Formula & Space group & Case & Method & Remark & Transition level above valence band (+1/0) [eV] \\
\hline
aluminum nitride & #186 & O replacing N & ML-r²SCAN with HSE06 band edges & further charges may be stable & 5.11 \\
potassium orthostannate & #2 & K self-interstitial & ML-DD-RSH-CAM & further charges may be stable & 6.30 \\
Sr$_{11}$B$_{14}$O$_{32}$ & #5 & B antisite on the Sr site & ML-DD-RSH-CAM & further charges may be stable & 5.84 \\
Al$_2$AgO$_4$ & #11 & vacant O site & ML-HSE06 & further charges may be stable & 1.04 \\
CoSCN & #160 & interstitial Li atom & ML-DD-RSH-CAM & further charges may be stable & 3.09 \\
zinc diarsenide & #96 & Se replacing As & ML-HSE06 & further charges may be stable & 1.30 \\
Ba3CaAl8O16 & P-31m & Ca on Ba's site & ML-DD-RSH-CAM & further charges may be stable & 1.70 \\
NpAuTlS$_3$ & #63 & vacant Tl site & ML-HSE06 & further charges may be stable & 0.13 \\
SnIn$_2$Ag$_2$S$_6$ & #12 & Ag antisite on the S site & ML-r²SCAN with HSE06 band edges & further charges may be stable & 1.33 \\
SrCaO2 & Pnma & P on O's site & ML-HSE06 & further charges may be stable & 1.85 \\
AgAs$_2$ & #96 & vacant As site & ML-r²SCAN with HSE06 band edges & further charges may be stable & 0.42 \\
CdBe$_2$CaO$_4$ & #92 & O self-interstitial & ML-r²SCAN with HSE06 band edges & further charges may be stable & 0.78 \\
Na$_2$Si$_3$H$_6$ & #225 & interstitial Li atom & ML-r²SCAN with HSE06 band edges & further charges may be stable & 2.58 \\
La2WO6 & Pca21 & interstitial O & ML-HSE06 & further charges may be stable & 1.33 \\
spinel MgY$_2$Se$_4$ & - & Ag replacing Mg & ML-HSE06 & further charges may be stable & 0.08 \\
BeInPO4 & Pna21 & Ga on Be's site & ML-HSE06 & further charges may be stable & 1.49 \\